Surrogate-model predictions

ML-predicted HSE06 gives F in place of one O atom paired with a Mn interstitial in bixbyite In2O3 a neutral binding energy of 0.08 eV.
ML-estimated HSE06 gives Si on Ti's site next to Zn on Ti's site in tetragonal SrTiO3 in I4/mcm a binding energy of the complex formed via Si_Ti(0) + Zn_Ti(0) → Si_Ti–Zn_Ti(0) of 0.25 eV.
ML-estimated HSE06 predicts that a pair made of an interstitial fluorine atom and an interstitial vanadium atom in baddeleyite-type HfO2 has a pairing energy for Fermi level in the middle of the gap (energy cost of separating the pair) of 0.83 eV.
ML-predicted r2SCAN gives diffusing Ti interstitials [+4] in YOF (rhombohedral) a rate-limiting migration barrier of 2.27 eV.
ML-HSE06 gives F occupying one Se site adjacent to one Ti atom in place of a host W atom in 2H-WSe2 a binding energy (attraction positive) for F_Se(+1) + Ti_W(-2) → F_Se–Ti_W(-1) of 1.65 eV.
ML-estimated HSE06 gives vacancy-assisted N on C sites (with V_C) in the -2 charge state in 4H-SiC an energy barrier for diffusion (excluding formation) of 3.77 eV.
surrogate HSE06 predicts that Pd on Si's site next to a vacancy of Si in diamond cubic Si (remark: shallow levels aren't counted) has a transition level above valence band (-1/-2) of 0.82 eV.
ML-HSE06 predicts that a complex of Ti in place of one Hf atom and substitutional Zn on the Hf sublattice in hafnon, HfSiO4 has a charge-neutral pair binding energy of 0.23 eV.
ML-predicted HSE06 predicts that Sr on the Sn sublattice directly beside substitutional Ga on the Sn site in rutile SnO2 in P42/mnm (remark: shallow levels aren't counted) has a 0/-1 charge-state transition energy above the VBM of 0.98 eV.
surrogate HSE06 gives the nearest-neighbour configuration of Cd on the Ga sublattice and Si occupying one Ga site in β-Ga2O3 a neutral binding energy of 3.84 eV.
ML-estimated HSE06 predicts that Lu_int, q = +3 in orthorhombic Si2N2O has a migration barrier of 1.43 eV.
estimated r2SCAN gives interstitially diffusing Lu carrying total charge +1 in Ge in Fd-3m (diamond-cubic) a migration enthalpy of 1.56 eV.
surrogate HSE06 predicts that the nearest-neighbour configuration of Na substituting for Ge and As on the O sublattice in quartz-type GeO2 (remark: shallow levels aren't counted) has a transition level above valence band (+1/0) of 2.54 eV.
estimated HSE06 gives the Ag-on-Al substitution and Ga at a site normally held by Al on neighbouring sites in sapphire (Al2O3) a complex binding energy for total charge +2 of -0.02 eV.
estimated HSE06 gives Re in place of one Al atom beside Mn replacing an Al atom in wurtzite AlN a binding energy (positive if they attract) (between neutral defects) of 2.01 eV.
ML-HSE06 gives interstitial Br, q = +1 in Cu2O in Pn-3m (cuprite) a long-range migration barrier of 0.49 eV.
ML-r2SCAN gives H migration by the interstitial mechanism in SiO2 in P3221 (α-quartz, charge -1) a migration energy of 0.74 eV.
estimated HSE06 gives the V_La-Cl_i complex in rhombohedral perovskite LaAlO3 a defect-pair binding energy for v_La(-3) + Cl_i(-1) → v_La–Cl_i(-4) of 0.41 eV.
surrogate r2SCAN predicts that the -1 state of diffusing Au interstitials in zinc-blende CdTe has a migration barrier of 0.75 eV.
surrogate HSE06 predicts that a W_Ga substitution beside Cl in place of one N atom in wurtzite GaN in P63mc (remark: shallow levels aren't counted) has a transition level above valence band (+1/0) of 2.92 eV.
estimated HSE06 gives the Nb_Ga-Sn_Ga pair in crystalline InGaZnO4, with Ga and Zn ordered in rows a binding energy associated with Nb_Ga(+2) + Sn_Ga(+1) + 2 e⁻ → Nb_Ga–Sn_Ga(+1) of -0.52 eV.
surrogate HSE06 predicts that one Li atom in place of a host Y atom and a vacant O site on neighbouring sites in cubic Y2O3 in Ia-3 has a binding energy, neutral complex from neutral partners of 6.93 eV.
ML-estimated r2SCAN predicts that the Pd interstitial in the +2 charge state in LiTaO3 in R3c (rhombohedral) has a diffusion barrier of 1.84 eV.
estimated HSE06 gives F on Sb's site next to Ga on Sb's site in zinc-blende GaSb in F-43m a binding energy (positive if they attract) (F_Sb(0) + Ga_Sb(-2) → F_Sb–Ga_Sb(-2)) of 0.35 eV.
ML-predicted HSE06 predicts that the S_P-Zr_In complex in zinc-blende InP has a fixed-charge binding energy (q = 0) of -0.3 eV.
surrogate HSE06 predicts that a complex of a C atom occupying a Ga site and Te at an As site in cubic GaAs has a binding energy (positive if they attract) (C_Ga(+1) + Te_As(+1) → C_Ga–Te_As(+2)) of -0.22 eV.
ML-predicted HSE06 gives a Ni_i interstitial beside F on the O site in baddeleyite (ZrO2) an energy lowering upon pairing, F_O(0) + Ni_i(-1) → F_O–Ni_i(-1) of 0.65 eV.
ML-HSE06 gives the C_Te-Se_Te pair in ZnTe in F-43m (remark: shallow levels aren't counted) a thermodynamic charge transition level (0/-2) from the valence band of 0.35 eV.
ML-predicted HSE06 gives Ga on the Zn site paired with an extra, interstitial Li atom in wurtzite ZnO a fixed-charge binding energy (q = +2) of -0.56 eV.
ML-estimated r2SCAN gives F atom at an interstitial site in Ta in Im-3m (bcc) a rate-limiting migration barrier of 0.81 eV.
estimated HSE06 gives S substituting for O directly beside the O monovacancy in wurtzite BeO a pair binding energy (S_O(0) + v_O(0) → S_O–v_O(0)) of 0.47 eV.
surrogate HSE06 gives the Zn_Hf substitutional defect and P on the O sublattice side by side in HfZrO4 in Pc (an ordered alloy) (remark: shallow levels aren't counted) a transition level above valence band (-1/-3) of 3.2 eV.